Machine-learning estimates, not calculations

- elemental silicon (Si), defect pair of a substitutional Ga impurity and a substitutional P impurity: ML-predicted HSE06 complex binding energy for Ga_Si⁻ + P_Si⁺ ⇌ (Ga_Si–P_Si)⁰ (energy cost of separating the pair) 0.78 eV
- α-quartz SiO2 (P3221), Ba on Si's site next to C on Si's site: estimated HSE06 (remark: shallow levels aren't counted) trap level Et − Ev (+/2+) 0.61 eV
- h-BN (P63/mmc), Ba on B's site next to Be on B's site: estimated HSE06 complex binding energy for Ba_B⁺ + Be_B⁻ ⇌ (Ba_B–Be_B)⁰ (energy cost of separating the pair) 1.74 eV
- zinc-blende boron monoarsenide, Cu diffusing interstitially, net charge 0: estimated r2SCAN migration barrier 1.03 eV
- gallium(III) arsenide (GaAs), defect pair of a B substitutional on Ga and a Lu substitutional on Ga: ML-HSE06 complex binding energy for Fermi energy at mid-gap (energy cost of separating the pair) 0.15 eV
- beta-Si3N4 (P63/m), N on Si's site next to interstitial O: ML-HSE06 (remark: shallow levels aren't counted) trap depth Ec − Et (5−/4−) 1.05 eV
- zircon (ZrSiO4), defect pair of a Ba substitutional on Zr and an Y substitutional on Zr: ML-estimated HSE06 (remark: shallow levels aren't counted) trap depth Ec − Et (0/+) 6.19 eV
- cubic yttrium(III) oxide (Ia-3), defect pair of a Ge substitutional on Y and a Sr substitutional on Y: estimated HSE06 (remark: shallow levels aren't counted) trap level Et − Ev (2−/0) 3.94 eV